Estimates for ideal, clean interfaces

Compound, Theory, Remark, Result
LaOS(201) [Cmce] covered by Ba₃MgNb₂O₉(011̄1) [P3̄m1], ML-estimated r2SCAN+rVV10, -, work of separation per unit area 1.5 J m-2
Al(001) on HfO2(210) (polar orthorhombic hafnia structure), ML-estimated r2SCAN+rVV10, this method failed a lab check: a work of adhesion's change between two substrates, interface separation energy 1.31 J m-2
Pnma Co2Si(001) on P213 RuGe(100), ML-estimated r2SCAN+rVV10, this method failed a lab check: work of separation, work of separation per unit area 3.68 J m-2
P-421c Pd4S(001) on R-3m B6O(01-12), ML-estimated r2SCAN+rVV10, this method failed a lab check: work of separation, work of separation per unit area 3.6 J m-2
Ba₄As₂O(101) [I4/mmm] covered by HoMg(110) [Pm3̄m], ML-estimated r2SCAN+rVV10, this method failed a lab check: work of separation, work of separation per unit area 1.03 J m-2
GeS(100) [Pnma] covered by CdSe(111)A [F4̄3m], ML-estimated r2SCAN+rVV10, -, work of separation per unit area 0.35 J m-2
NaScO₂(101̄4) [R3̄m] covered by Mn₂Au(001) [I4/mmm], ML-estimated r2SCAN+rVV10, this method failed a lab check: work of separation, work of separation per unit area 1.82 J m-2
Ar(110) [Fm3̄m] covered by Sc₂S₃(001) [Fddd], ML-estimated r2SCAN+rVV10, -, work of separation per unit area 0.18 J m-2
Cr(110)/RhSi(110) stack, ML-estimated r2SCAN+rVV10, "this method has passed no lab check, and failed one on pairs that react", interface separation energy 3.67 J m-2
ZnIn₂Te₄(100) [I4̄] covered by PbZrO₃(001) [Pbam], ML-estimated r2SCAN+rVV10, -, work of separation per unit area 0.42 J m-2
NbRu(110) [P4/mmm] covered by TiC(100) [Fm3̄m], ML-estimated r2SCAN+rVV10, -, work of separation per unit area 3.72 J m-2
FeNi₃(100) [Pm3̄m] covered by Ti₅Si₄(101) [P4₁2₁2], ML-estimated r2SCAN+rVV10, -, work of separation per unit area 4.46 J m-2